# Learned estimates of DFT results for known or invented materials

Compound	Symmetry	Theory	R(550 nm) [%]
Sn2AuIn3	Immm, #71	ML-r2SCAN	83